| crystal | symmetry | functional | spin splitting of the conduction band [meV] |
|---|---|---|---|
| RbSr4Sb3 | P4/mmm, tetragonal | ML-r2SCAN + spin-orbit coupling | 0.0 |